# Learned estimates of DFT results for possibly hypothetical materials (not simulated directly)

Y7Zn7AgBiC16 (20-21) (P-6m2) | ML-r2SCAN meta-GGA | surface formation energy: 1.11 J/m²
ZrIr3 on AlGaN2(000-1) | ML-r2SCAN meta-GGA | interface energy E_int: 1.64 J/m²
Ac2NTe (P4/nmm), neutral point defect V_N, nitrogen chemical potential at its upper limit | ML-r2SCAN meta-GGA | formation energy E_f: 3.11 eV
monolayer GaTe on Pd(111) | ML-r²SCAN+rVV10 | work per unit area to rigidly separate the interface: 1.44 J/m²